EuCo2As2 (P-3m1) was studied in ML-DFT-r2SCAN, where its spin polarisation of current equals 8 %.
Within ML-DFT-r2SCAN, orthorhombic Au2 Cu2 Pt4 Sc1 (Fmm2) is found to have a spin polarisation of current of 11 %.
orthorhombic In1 Ni5 (Pmmn) was studied in ML-DFT-r2SCAN, where its spin polarisation of current equals 59 %.
tetragonal Au1 Fe3 Ru4 (P4/mmm) was studied in ML-DFT-r2SCAN, where its spin polarisation of current equals 14 %.
Within ML-DFT-r2SCAN, Al2Rh3Ni3 (Pm) is found to have a spin polarisation of current of 31 %.
Within ML-DFT-r2SCAN, orthorhombic Cu3 Ga4 Sc2 (Cmce) is found to have a spin polarisation of current of 0 %.
Within ML-DFT-r2SCAN, CuAuS2 (C2/m) is found to have a spin polarisation of current of 16 %.
rhombohedral As1 Ca6 H8 Ni1 Se1 (R3m) was studied in ML-DFT-r2SCAN, where its spin polarisation of current equals -72 %.